Predictions of a model fitted to DFT for materials that may not exist.

When amorphous Sb45Ge34Ga21 oxide is calculated with ML-r2SCAN+rVV10 (remark: a learned potential made the glass), the elastic modulus is 71 GPa.

We ran ML-r2SCAN+rVV10 on the interface between Co(0001) and AlF3(01−12) (rhombohedral trifluoride type) (remark: this method failed a lab check) and found that its W_sep is 0.44 J m-2.

We ran ML-DFT-HSE06 on Ba2AlNbS6 in R-3m and found that its estimated energy gap is 0.61 eV.

When Pt(100) [Fm-3m] on top of BN(0001) [P6_3/mmc] is calculated with ML-r2SCAN+rVV10 (remark: this method failed a lab check), the W_sep is 0.58 J m-2.

We ran ML-DFT-r2SCAN on NbNa(VO4)2 in P-1, No. 2 and found that its modulus of rigidity is 33.2 GPa.

When an AuTaTe5(010) slab in Cmcm, No. 63 is calculated with ML-r2SCAN+rVV10, the surface energy is 0.20 J m-2.

We ran ML-DFT-r2SCAN on a CuAuIn(103) slab in Imma, No. 74 and found that its work function φ is 4.37 eV.

When terbium vanadate (TbVO4) in R3m, No. 160 is calculated with ML-DFT-r2SCAN, the r2SCAN electronic dielectric constant is 4.00.

When Cd and Mg on each other's sites in MgCd3Se4 in P-43m (charge: 0) is calculated with ML-r2SCAN+rVV10, the site-exchange energy for two neighboring atoms is 0.00 eV.

When melt-quenched amorphous Si–Sr–Ti–O (25.6 at.% Si, 5.3 at.% Sr, 4.2 at.% Ti and 64.9 at.% O) is calculated with ML-DFT-r2SCAN (remark: a learned potential made the glass), the estimated band gap including tail states is 3.34 eV.

We ran ML-r2SCAN+U on Co6Ni3Cl16F8 in C2, No. 5 and found that its bulk modulus K is 30.5 GPa.

When the ZrTe2/ML arsenene junction is calculated with ML-r2SCAN+rVV10 with HSE06 band edges (remark: this method failed a lab check), the n-type barrier height is 1.35 eV.

We ran ML-r2SCAN+rVV10 on Fm-3m Rh(110) on I-42m Ag2BaGeS4(110) (remark: this method failed a lab check) and found that its W_sep is 2.22 J m-2.

We ran ML-r2SCAN+rVV10 on amorphous La55B39Pt6 oxide (remark: a learned potential made the glass) and found that its energy of formation is -3.26 eV/atom.

When pyrochlore samarium dititanate is calculated with ML-r2SCAN+rVV10 (remark: without LO-TO splitting), the highest phonon wavenumber at q = 0 (without LO–TO splitting) is 776 1/cm.

We ran ML-r2SCAN+U on CuSc2YO6 in Ibca, No. 73 and found that its ΔH_f is -3.05 eV/atom.